PbGe(VO4)2 [C2/c]
functional: ML-r2SCAN
distance to the next conduction band: 0.02 eV

Na10Sr2Be3F20 [Pc, no. 7]
functional: ML-r2SCAN+rVV10
magnetic moment: 0.000 μB per atom

Cd2TeS [I-42d, no. 122]
functional: ML-r2SCAN
largest thickness coupling k2: 0.62 %

MgPdCuSn [F-43m]
functional: ML-r2SCAN
Poisson ratio: 0.361

BaTm2B4O10(011) slab [P2_1/c, no. 14], from the bulk band edges
functional: ML-HSE06
remark: 4f levels left out
electron affinity: 0.12 eV

Gd11Y5O24 [C2, no. 5]
functional: ML-r2SCAN
zero point energy: 55.2 meV/atom

K2PdPu3O12 [C2/m, no. 12]
functional: ML-r2SCAN shifted to the HSE06 gap
direct absorption at 589 nm: 7.1 per μm

C18H14O [P2_1, no. 4], 300 K
functional: ML-r2SCAN
four phonon percent of heat carrying phonons scattering: 16.5